Estimates, from a fitted model

For each compound: ML-estimated average atomic volume [Å^3]; ML-estimated bulk modulus [GPa]; ML-estimated melting point [K]; ML-estimated highest phonon frequency [cm^-1]
NaYS2O8: 12.6, 60, 1106, 1213
Zr6Ir7Si16: 15.2, 186, 2021, 454
Ba3As6N8O6: 15.7, 58, 1186, 1000
KCaRe3O12: 16.7, 26.4, 905, 1038
NiH7Mo3SO7: 9.8, 59, 854, 2549
Rb2SnH10O8: 10.7, 25.9, 676, 2961
Cu3Sb2Te4Mo2H12O10: 13.9, 29.0, 717, 2427
CoAs2O7N: 13.2, 47.6, 899, 1209